Estimates, from a fitted model

Columns: ML-estimated energy gap [electron volts]; ML-estimated Young's modulus [gigapascals]
RbP0.03C2.97O3N9H4, 3.78, 18
TiIn2Bi2Te2O14, 3.13, 150
NaF0.99Br0.01, 10.65, 72
Li0.2Ag0.8AlSe2, 2.65, 48
Cs1.54Zn1.09Ti6.91O16, 3.16, 160
KZn2BI2O3, 5.39, 32
rhombohedral CoAsS3 (R-3, no. 148), 1.43, 59
As5Pb3Se10 (P21), 1.21, 40